# Estimates from a network trained on simulations for possibly hypothetical materials (not calculations)

crystal; symmetry; theory; result
ordered BePSe₀.₈₇₅S₀.₁₂₅N; Cc; ML-r2SCAN meta-GGA; mean linear CTE at 300 K 5.0 ppm/°C
ordered TiGe₁.₅Si₀.₅; Pmma; ML-r2SCAN meta-GGA; mean linear CTE at 300 K 11.1 ppm/°C
Zr₂Tl₃Bi₅AsIr₅; C2/c; ML-r2SCAN, quasi-harmonic to first order; r²SCAN orientation-averaged coefficient of linear thermal expansion at 300 K 10.4 ppm/°C
Fe₂CrV; Cmm2; ML-r2SCAN, quasi-harmonic to first order; r²SCAN orientation-averaged coefficient of linear thermal expansion at 300 K 10.5 ppm/°C
Al₂AuPd; Fm3̄m; ML-r2SCAN meta-GGA; mean linear CTE at 300 K 16.6 ppm/°C
Pr4PtNi; Pmc21; ML-r2SCAN, quasi-harmonic to first order; r²SCAN orientation-averaged coefficient of linear thermal expansion at 300 K 10.6 ppm/°C
Mn7Ga24Ni; R-3m; ML-r2SCAN, quasi-harmonic to first order; r²SCAN orientation-averaged coefficient of linear thermal expansion at 300 K 17.8 ppm/°C
HfSc₄N₅; I4/mmm; ML-r2SCAN, quasi-harmonic to first order; r²SCAN orientation-averaged coefficient of linear thermal expansion at 300 K 6.9 ppm/°C
Li4FeNi3; P4/nmm; ML-r2SCAN, quasi-harmonic to first order; r²SCAN orientation-averaged coefficient of linear thermal expansion at 300 K 22.1 ppm/°C
chalcopyrite In₀.₅Ga₀.₅Sb; -; ML-r2SCAN+rVV10; mean linear CTE at 300 K 6.2 ppm/°C
Be₂Ni₅Y; Immm; ML-r2SCAN, quasi-harmonic to first order; r²SCAN orientation-averaged coefficient of linear thermal expansion at 300 K 10.7 ppm/°C
CoZnSeS; P2/m; ML-r2SCAN+rVV10; mean linear CTE at 300 K 6.6 ppm/°C
BaNaHf6Si5; Cmcm; ML-r2SCAN+rVV10, quasi-harmonic to first order; r²SCAN orientation-averaged coefficient of linear thermal expansion at 300 K 9.2 ppm/°C
Au₂PdCu₇; P3̄; ML-r2SCAN, quasi-harmonic to first order; r²SCAN orientation-averaged coefficient of linear thermal expansion at 300 K 16.0 ppm/°C
GdCa₂B₃; P1; ML-r2SCAN meta-GGA; mean linear CTE at 300 K 11.8 ppm/°C
Sc₃S₄; I4̄3d; ML-r2SCAN, quasi-harmonic to first order; r²SCAN orientation-averaged coefficient of linear thermal expansion at 300 K 17.7 ppm/°C
(NH4)2MnF6; P63mc; ML-r2SCAN, quasi-harmonic to first order; r²SCAN orientation-averaged coefficient of linear thermal expansion at 300 K 25.7 ppm/°C
Hf₈B₂PdC₆; Cmmm; ML-r2SCAN meta-GGA; mean linear CTE at 300 K 6.1 ppm/°C
ZrPb₂O₆; Pbcn; ML-r2SCAN meta-GGA; mean linear CTE at 300 K 4.9 ppm/°C
PtIrBi₂Ga₂Hf₇; P6̄2m; ML-r2SCAN meta-GGA; mean linear CTE at 300 K 8.9 ppm/°C
Pt₃Si; Cmcm; ML-r2SCAN meta-GGA; mean linear CTE at 300 K 9.4 ppm/°C
Na3Y2TiSe6; P-3m1; ML-r2SCAN+rVV10, quasi-harmonic to first order; r²SCAN orientation-averaged coefficient of linear thermal expansion at 300 K 18.2 ppm/°C
Rh₂Ta; I4₁/amd; ML-r2SCAN, quasi-harmonic to first order; r²SCAN orientation-averaged coefficient of linear thermal expansion at 300 K 7.4 ppm/°C
Co₄₀Sc₁₂Zr₆YLaSi₃; Fm3̄m; ML-r2SCAN meta-GGA; mean linear CTE at 300 K 10.3 ppm/°C
Sr3TaN3; Cmcm; ML-r2SCAN, quasi-harmonic to first order; r²SCAN orientation-averaged coefficient of linear thermal expansion at 300 K 11.3 ppm/°C
Ti₄SiN₃; P6₃/mmc; ML-r2SCAN, quasi-harmonic to first order; r²SCAN orientation-averaged coefficient of linear thermal expansion at 300 K 7.9 ppm/°C
BAu₄C₄; P2₁2₁2₁; ML-r2SCAN+rVV10, quasi-harmonic to first order; r²SCAN orientation-averaged coefficient of linear thermal expansion at 300 K 7.5 ppm/°C
BeGeAs2; I-42d; ML-r2SCAN meta-GGA; mean linear CTE at 300 K 6.2 ppm/°C
Re₇Mn₂SiB₇; P2₁3; ML-r2SCAN meta-GGA; mean linear CTE at 300 K 5.7 ppm/°C
WReCu₈O₁₄; R3̄; ML-r2SCAN, quasi-harmonic to first order; r²SCAN orientation-averaged coefficient of linear thermal expansion at 300 K 9.9 ppm/°C
Ti₁₁SbMo₇C₁₇; P3m1; ML-r2SCAN, quasi-harmonic to first order; r²SCAN orientation-averaged coefficient of linear thermal expansion at 300 K 6.2 ppm/°C
TiCdO₃; R3c; ML-r2SCAN meta-GGA; mean linear CTE at 300 K 7.7 ppm/°C